Crystal, Space group, System, Functional, Remark, Result
a-Ga0.94Hf0.06O1.02N0.34, -, -, ML-DFT-r2SCAN, a learned potential made the glass, static relative permittivity 12.8
"junction between In0.625Al0.375P and Al0.75Ga0.25As, coherently strained to (001)-oriented GaAs", -, -, ML-HSE06 with spin–orbit coupling, this method failed a lab check, conduction-band edge of the second layer above that of the first layer -0.02 eV
GaSe monolayer in contact with TiN (100), -, -, ML-r2SCAN+rVV10 with HSE06 band edges, this method failed a lab check, Schottky barrier Φn 0.26 eV
hexagonal LuAgGa, No. 189, "neutral missing Ag atom, μ_Ag at the Ag-rich limit", ML-DFT-r2SCAN, -, formation energy E_f 1.23 eV